{"compound": "Pm-3m RuAl(110) on Fm-3m PbS(110)", "method": "ML-r²SCAN+rVV10", "remark": "this method failed a lab check", "work of separation W_sep [J/m2]": 1.9}